A fitted model's guesses for real and hypothetical materials

| formula | space group | functional | hole effective mass m_h* [m₀] |
|---|---|---|---|
| CO6Se2 | P3m1 | ML-r²SCAN | 2.8 |
| O9V2Zr2 | Cmce | ML-r²SCAN | 4 |
| Ba2MnO11Ti3U | Imm2 | ML-r2SCAN+U | 13 |
| Cl6MnSr | C2/c | ML-r2SCAN+U+rVV10 | 4 |